A fitted model's guesses for real and hypothetical materials (not simulated directly).

According to ML-r²SCAN, a-La0.52Ti0.48O1.74 (remark: a learned potential made the glass) has a static dielectric constant of 24.3.
According to ML-r²SCAN, amorphous Al38Si38N15O9 at 2.638 g/cm³ (remark: a learned potential made the glass) has a static dielectric constant of 13.9.
According to ML-r²SCAN, amorphous Se56Zn35Zr9 oxide (remark: a learned potential made the glass) has a static dielectric constant of 10.4.
At the ML-r²SCAN level, a-Nb0.64Si0.33Al0.03O2.31 (remark: a learned potential made the glass) shows a static dielectric constant of 12.7.
At the ML-r²SCAN level, a-Se-Ge-Te (20 at.% Ge and 20 at.% Te, balance Se) (remark: a learned potential made the glass) shows a static dielectric constant of 11.3.
At the ML-r²SCAN level, a-Ti0.66Si0.19Te0.15Ox (remark: a learned potential made the glass) shows a static dielectric constant of 18.7.
At the ML-r²SCAN level, a-Te0.39As0.32Se0.29 (remark: a learned potential made the glass) shows a static dielectric constant of 19.8.
According to ML-r²SCAN, amorphous Si69Co31 oxynitride with 8% N (remark: a learned potential made the glass) has a static dielectric constant of 5.64.